Source of all values: a machine-learned model estimating the named method's output, not calculations or measurements. Some random noise has been added.

In the ML-r2SCAN+rVV10 description of an interface holding O at 9.9 atoms per nm² between Mo(110) and LaAlO3(10-14) (remark: this method failed a lab check: a work of adhesion's change between two substrates), the separation energy per unit area (after relaxation, impurity kept on the side that minimizes the energy) is about 2.0 J/m².
Applied to Sn(100) on PtSi(210) with N at a coverage of 1.08 ML trapped beneath the film (remark: not checked against measurements), ML-r2SCAN meta-GGA gives the work of separation as 1.17 J/m².
Result for baddeleyite-structured ZrO2(001) covered first with 0.27 ML of N and then with In(101) (remark: this method failed a lab check: a work of adhesion's change between two substrates), ML-r2SCAN+rVV10 level, work of separation after relaxation: about 0.9 J/m².
With exchange and correlation described by ML-r2SCAN+rVV10, the separation energy per unit area (after relaxation, impurity kept on the side that minimizes the energy) for Bi(0001) on B-terminated ZrB2(0001) with an amount of S equivalent to 0.57 ML trapped beneath the film (remark: this method has passed no lab check, and failed one on pairs that react) is 1.2 J/m².
Based on ML-r2SCAN+rVV10, the work of separation (relaxed separated slabs minus the joined interface, per unit area, with the impurity on its preferred side) for CuPd(110) deposited over H at an areal density of 2.4 nm^-2 on IrO2(100) (remark: this method has passed no lab check, and failed one on pairs that react) is estimated at 2.2 J/m².
The short answer is that the ML-r2SCAN meta-GGA work of adhesion (energy per area to part the interface into relaxed surfaces, leaving the impurity where the energy is lower) for an overlayer of Pt(001) on C54-structured TiSi2(001) with an amount of N equivalent to 1/4 ML at the buried interface (remark: not checked against measurements) is 3.74 J/m².
Property: work of separation (relaxed, with the impurity staying on whichever surface gives the lower energy); system: the Ca(111)-on-N-terminated Ta2N(11-21) interface carrying an amount of F equivalent to 1.25 ML (remark: not checked against measurements); ML-r2SCAN meta-GGA value: about 1.4 J/m².
